Learned estimates of DFT results for possibly hypothetical materials (not calculations).

With ML-r²SCAN, we obtain for a film of BaHf on HfO2, with 2 interfacial O atoms per nm² (remark: a learned potential made the glass) a work of separation W_sep without relaxation of 2.7 J/m^2.
Calculations on Be3Mo on amorphous HfO2 with ML-r²SCAN (remark: a learned potential made the glass) yield a work of separation W_sep without relaxation of 3.3 J/m^2.